None of the values below was calculated or measured; each is a machine-learned estimate of what the named method would yield. Some random noise has been added.

With the ML-predicted hybrid DFT (HSE06) functional, the pair binding energy (energy of the isolated neutral defects minus that of the neutral pair) for the S adatom immediately neighbouring Cd on the Te sublattice in single-layer MoTe₂ works out to 1.4 eV.
For the E_bind (neutral defects, > 0 is attractive) of a Pd_i-Bi_Si pair in zircon-type HfSiO4, ML-predicted hybrid DFT (HSE06) yields 2.0 eV.
Estimated Eb (neutral defects, positive = bound) for a strontium–selenium defect pair (Sr(Hf)–Se(O)) in hafnon (hafnium silicate) (ML-predicted hybrid DFT (HSE06)): 1.4 eV.
Going by ML-predicted hybrid DFT (HSE06), the pairing energy (> 0 is attractive) for neutral pair from neutral constituents for C on O's site next to interstitial Mo in anatase TiO2 (I41/amd) should be 4.8 eV.
Going by ML-predicted hybrid DFT (HSE06), the pairing energy (positive if bound) for neutral pair from neutral constituents for a complex of a Mn interstitial defect and a Ni interstitial defect in h-boron nitride (P63/mmc) should be 1.6 eV.
When Fe on Ti's site next to Nb on Ti's site in rutile TiO2 (P42/mnm) is treated with ML-predicted hybrid DFT (HSE06), the E_b (positive = bound) for neutral pair from neutral constituents is 3.04 eV.
Entry for the first-neighbour pair formed by one Cl atom adsorbed on the sheet and a single W adatom in single-layer MoSe₂: ML-predicted hybrid DFT (HSE06) binding energy (neutral pair relative to its separate neutral parts, positive if bound) = 1.8 eV.
ML-predicted hybrid DFT (HSE06) predicts the binding energy (separated minus paired, all defects neutral) for a complex of the Zn-on-Mo substitution and an added Fe atom on top of the layer at nearest-neighbour separation in single-layer MoSe₂ to be about 2.7 eV.
